Nb3Co5 [Im-3m]
functional: ML-DFT (r2SCAN)
resistivity–mean free path product (ρλ): 17 ×10⁻¹⁶ Ω m²

YFeNiGe₂ [I-4m2]
functional: ML-DFT (r2SCAN)
resistivity–mean free path product (ρλ): 22 ×10⁻¹⁶ Ω m²

La₂NpCuNi₂Sn₃ [C2/m]
functional: ML-DFT (r2SCAN)
resistivity–mean free path product (ρλ): 41 ×10⁻¹⁶ Ω m²

Zr₃Cu₂In₃ [C2/m]
functional: ML-DFT (r2SCAN)
resistivity–mean free path product (ρλ): 24 ×10⁻¹⁶ Ω m²

Co₃Si₃Te₃Ir₂Pb₃ [F-43m]
functional: ML-DFT (r2SCAN)
resistivity–mean free path product (ρλ): 39 ×10⁻¹⁶ Ω m²

SrB₂In₃ [Cmcm]
functional: ML-DFT (r2SCAN)
resistivity–mean free path product (ρλ): 25 ×10⁻¹⁶ Ω m²

Sc₅Sn₂Ge₂ [Cmce]
functional: ML-DFT (r2SCAN)
resistivity–mean free path product (ρλ): 35 ×10⁻¹⁶ Ω m²

ZrPd3 [P63/mmc]
functional: ML-DFT (r2SCAN)
resistivity–mean free path product (ρλ): 31 ×10⁻¹⁶ Ω m²

Zr₅Mn₄Pd [Cm]
functional: ML-DFT (r2SCAN)
resistivity–mean free path product (ρλ): 26 ×10⁻¹⁶ Ω m²

In₁₂Co₆Te [Im-3]
functional: ML-DFT (r2SCAN)
resistivity–mean free path product (ρλ): 46 ×10⁻¹⁶ Ω m²

Mg₂In [P6₃/mmc]
functional: ML-DFT (r2SCAN)
resistivity–mean free path product (ρλ): 13 ×10⁻¹⁶ Ω m²

Ta2WCu [P-42m]
functional: ML-DFT (r2SCAN)
resistivity–mean free path product (ρλ): 11 ×10⁻¹⁶ Ω m²